crystal & space group & theory & electron density of states mass [m_e] \\
\hline
Rb$_4$Gd$_3$PuS$_8$ & R$\bar{3}$m, no. 166 & ML-r²SCAN+rVV10 & 7.9 \\
Fr$_3$ScBr$_6$ & P2$_1$/c, no. 14 & ML-r²SCAN+rVV10 & 10.7 \\
Sr4PdO6 & R-3c & ML-r2SCAN meta-GGA & 8.0 \\
FeCrNbO$_6$ & P4$_2$nm, no. 102 & ML-r²SCAN+U & 5.8 \\
Be2MnHfO6 & Fm-3m & ML-r²SCAN+U & 2.7 \\
Gd2SiO5 & Cmcm & ML-r2SCAN meta-GGA & 4.2 \\
Mn$_4$O(PO$_4$)$_2$ & P2$_1$/c, no. 14 & ML-r²SCAN+U & 0.47 \\
CsMoO(P2O7) & P21/c & ML-r²SCAN+U & 14.5 \\
CoSc$_2$GeO$_6$ & R3, no. 146 & ML-r²SCAN+U & 12.9 \\
Rb$_2$Mn$_3$SiP$_4$ & C222, no. 21 & ML-r2SCAN meta-GGA & 2.43 \\
NiFeF$_5$ & Immm, no. 71 & ML-r2SCAN meta-GGA & 25.2 \\
C$_{15}$H$_{15}$N$_5$O$_2$ & P$\bar{1}$, no. 2 & ML-r²SCAN+rVV10 & 7.6 \\
K12Na4Sn2N6O21 & Ccce & ML-r2SCAN meta-GGA & 12.2 \\
Ge$_2$VBr$_4$F$_2$ & C2/m, no. 12 & ML-r²SCAN+U+rVV10 & 0.81 \\
Tl$_6$V$_3$Sb$_2$O$_{11}$F$_9$ & C2/m, no. 12 & ML-r²SCAN+rVV10 & 6.7 \\
C$_{18}$H$_{10}$Pb$_2$PdO$_{14}$ & P$\bar{1}$, no. 2 & ML-r²SCAN+rVV10 & 7.1 \\
Rb2NaV6IrO21 & P-1 & ML-r2SCAN meta-GGA & 9.4 \\
aluminum hydride & P6$_3$cm, no. 185 & ML-r2SCAN meta-GGA & 0.75 \\
Cs2Na10Sr6Cd3As10 & Cmc21 & ML-r²SCAN+rVV10 & 0.156 \\
Eu$_2$LaTaO$_6$ & P2$_1$/c, no. 14 & ML-r2SCAN meta-GGA & 1.12 \\
Ba3LaGaW2O12 & R3m & ML-r2SCAN meta-GGA & 4.7 \\
Rb$_3$Ag$_5$I$_8$ & R$\bar{3}$m, no. 166 & ML-r²SCAN+rVV10 & 0.29 \\
Tl$_2$PbTeO$_6$ & R3, no. 146 & ML-r2SCAN meta-GGA & 2.33 \\
BaSO3 & C2/m & ML-r²SCAN+U & 2.58 \\